Estimated by a model fitted to DFT

| Formula | System | Method | Remark | Transition level below conduction band (0/-1) [eV] |
|---|---|---|---|---|
| monoclinic HfO2 | B_Hf-Sn_Hf associate | ML-predicted hybrid DFT (HSE06) | shallow levels aren't counted | 4.7 |